At the ML-DFT (r2SCAN) level, Ca2ScSbO6 in C2/m shows a strongest infrared line of 394 cm-1. According to ML-DFT (r2SCAN), CoPdCaP2 in I-4m2 has a reflectance (650 nm) of 46.1 %. At the ML-r2SCAN with spin–orbit coupling level, Na4K2Ge2O7 in P21 shows a r2SCAN gap with the coupling of 3.74 eV. At the ML-DFT (r2SCAN) level, AlPtIn2 in F-43m shows a reflectance (dip in reflectance) of 54.4 %. At the ML-r2SCAN+U level, MnVSr2S6 in Pm shows a log moment slope with log volume of 0.32. At the ML-r2SCAN+rVV10 level, P63/mmc Re(0001) on Fd-3m Si(111) shows an interface dipole of 0.32 eV. According to ML-DFT (r2SCAN), In14Co7Th9 in Fm-3m has a zero point energy of 20.5 meV/atom. At the ML-r2SCAN+U shifted to the HSE06 gap level, Rh4FeCrBa2O12 in C2 shows an onset of direct absorption at 10 per μm of 1.68 eV. At the ML-r2SCAN with HSE06 band edges level, Cl on O's site in HgBe3O4 in Cm (in the growth that favours it most) (remark: further charges may be stable) shows a formation energy with Fermi level at valence band top (charge +1) of 0.75 eV. At the ML-DFT (r2SCAN) level, Cu5In25Se24S16 in F-43m (300 K) shows a lattice thermal diffusivity of 1.52 mm²/s. At the ML-DFT (r2SCAN) level, RhPtSc4Th in I4/mmm shows a cohesive energy of 5.45 eV/atom. According to ML-r2SCAN+rVV10 with HSE06 band edges, Ba2In2O5(100) with a CoSi2(110) overlayer (remark: this method failed a lab check) has a hole barrier of 1.50 eV. According to ML-DFT-PBEsol, Al4MoNi3 in I4/mmm has a Young's modulus of 236 GPa. At the ML-DFT (r2SCAN) level, Ag9Pd3Ba in C2/m shows a width of hyperbolic range of 0.000 eV. According to ML-DD-r2SCANH, Hf3YKCN4 in R3m has an excess of the least direct gap over the band gap by DD-r2SCANH of 0.551 eV. According to ML-DFT (r2SCAN), BaTm2PdO5 in P4/mbm (at 300 K) has a heat capacity weighted anharmonic linewidth percent of frequency of 2.82. According to ML-DFT (r2SCAN), Zn8Cu3Ag3IrRh in C2221 has a hydrostatic bulk modulus of 134 GPa. At the ML-DFT (r2SCAN) level, Sc8NiO14 in Pbam (300 K) shows a heat capacity weighted anharmonic linewidth percent of frequency of 1.64. According to ML-DFT (r2SCAN), Ir6Fe2In3Sc3Li in P-4m2 has a volume of 16.3 Å³/atom. According to ML-DFT (r2SCAN), FeMg2La in R-3c has a lowest plasma frequency of 1.88 eV. At the ML-r2SCAN+rVV10 shifted to the HSE06 gap level, NaSiBO4 in Cmm2 shows a refractive index at long wavelengths of 1.567. At the ML-DFT (r2SCAN) level, GaTa3 in P4/mmm shows an absorption of a small sphere in water (400 to 700 nm) of 11.1 μm²/μm³. According to ML-r2SCAN+rVV10 shifted to the HSE06 gap, AuNa2SbSe4 in I-4m2 has a refractive index at 589 nm (across c) of 3.04. According to ML-DFT (r2SCAN), Nb8ZnCr4Ga3 in P4/mmm has a colour CIELAB (L*) of 80.3.